Approximate values from a learned model for possibly hypothetical materials (not first-principles results):

KTaO3(110) on SrCO3(101) by ML-r2SCAN+rVV10 → interface dipole 1.13 eV
TaSi2(10-10) on BP(110) by ML-r2SCAN+rVV10 → interface dipole -1.59 eV
NiS(10-11) on Ca4Al6O13(100) by ML-r2SCAN+rVV10 → interface dipole 1.39 eV
KErTe2(10-14) on Ag2ZnSnS4(001) by ML-r2SCAN+rVV10 → interface dipole -0.46 eV
AlN(11-20) on Bi2MoO6(120) by ML-r2SCAN+rVV10 → interface dipole -0.12 eV
cubic ZnS(100) on BaS(100), coincidence cell 2 by ML-r2SCAN+rVV10 → interface dipole 1.65 eV
GaSb(110) on orthorhombic BaTiO3(010), coincidence cell 2 by ML-r2SCAN+rVV10 → interface dipole 0.97 eV
KDyS2(10-14) on MgS(100) by ML-r2SCAN+rVV10 → interface dipole -0.48 eV
P-3m1 PtTe2(0001) on P63mc AlN(10-10) by ML-r2SCAN+rVV10 → interface dipole -0.10 eV
AgGaSe2(110) on ThS2(011), coincidence cell 2 by ML-r2SCAN+rVV10 → interface dipole 0.32 eV
RbCl(100) on tetragonal ZrO2(001) by ML-r2SCAN+rVV10 → interface dipole -1.47 eV
CaAg(010) on Sr3Sn2O7(100) by ML-r2SCAN+rVV10 → interface dipole 1.63 eV
InSe(0001) [P6_3/mmc] on BP(110) by ML-r2SCAN+rVV10 → interface dipole -0.13 eV
AlInP2(100) [zincblende (110)] on Zn3P2(100) by ML-r2SCAN+rVV10 → interface dipole 0.06 eV
FeCo(110) on GaAs(110), coincidence cell 3 by ML-r2SCAN+rVV10 → interface dipole 0.69 eV
Fddd BaAu2P4(001) on Pnnm RuP2(101) by ML-r2SCAN+rVV10 → interface dipole -0.35 eV
P-4m2 AlInAs2(001) [zincblende (100)] on P4/n SrBr2(001) by ML-r2SCAN+rVV10 → interface dipole 0.16 eV
La2O2S(0001) on CuInS2(110) by ML-r2SCAN+rVV10 → interface dipole -1.33 eV
Zr2InN(0001) on Bi2MoO6(110) by ML-r2SCAN+rVV10 → interface dipole 0.30 eV
V2AlC(0001) on Cs2PtCl6(110) by ML-r2SCAN+rVV10 → interface dipole -0.41 eV
SrGeO3(10-1) on SnO2(110) by ML-r2SCAN+rVV10 → interface dipole -1.33 eV
Mo2N(001) on Y3Al5O12(100) by ML-r2SCAN+rVV10 → interface dipole 0.55 eV
InN(10-10) on Al2Ge2O7(110) by ML-r2SCAN+rVV10 → interface dipole -0.68 eV
Y6WO12(10-11) on Th3N4(0001) by ML-r2SCAN+rVV10 → interface dipole -0.43 eV